# Estimates from a network trained on simulations

- Y₈As₃TeS₄ (space group R3̄m): ML-r²SCAN+rVV10 ε2^inter(1 eV) 8.5
- ZrCoIrGa (space group I-4m2): ML-DFT (r2SCAN) ε2^inter(1 eV) 18.6
- YPtP₂ (space group P2/m): ML-DFT (r2SCAN) ε2^inter(1 eV) 11.2
- Sr₂YAg₄Al₃ (space group P4̄m2): ML-DFT (r2SCAN) ε2^inter(1 eV) 32.9
- SnIrPd (space group P-3m1): ML-DFT (r2SCAN) ε2^inter(1 eV) 29.7
- Zn14BSn (space group P4/mmm): ML-DFT (r2SCAN) ε2^inter(1 eV) 62
- CaGeNb₂ (space group P4/mmm): ML-DFT (r2SCAN) ε2^inter(1 eV) 27.3
- Ru₄Si (space group I4/m): ML-DFT (r2SCAN) ε2^inter(1 eV) 69
- Mn₂IrAl (space group I4̄m2): ML-DFT (r2SCAN) ε2^inter(1 eV) 27.3
- Si₂N (space group Pmmn): ML-DFT (r2SCAN) ε2^inter(1 eV) 2.17
- Ti4Co2Ni2Pd3Rh (space group P2/m): ML-DFT (r2SCAN) ε2^inter(1 eV) 35.4
- Sn₆RhPd (space group Pmmm): ML-DFT (r2SCAN) ε2^inter(1 eV) 51.8
- TiIrPd (space group Pmmn): ML-DFT (r2SCAN) ε2^inter(1 eV) 30.2
- Ni8BPt4 (space group Imm2): ML-DFT (r2SCAN) ε2^inter(1 eV) 55.1
- CuPt₇ (space group Fm3̄m): ML-DFT (r2SCAN) ε2^inter(1 eV) 42.5
- La4Zn3Al (space group R-3m): ML-DFT (r2SCAN) ε2^inter(1 eV) 29.9